Output of a DFT surrogate for real and hypothetical materials

With ML-r²SCAN, we obtain for skutterudite NiP3 (remark: without LO-TO splitting) a top zone-centre optical mode of 444 cm-1.